Surrogate-model predictions

monoclinic HfO2 (space group P21/c), interstitial N atom paired with a single Al atom replacing Hf at nearest-neighbour distance
functional: surrogate HSE06
energy released by the reaction Al_Hf(-1) + N_i(+1) → Al_Hf–N_i(0): 1.38 eV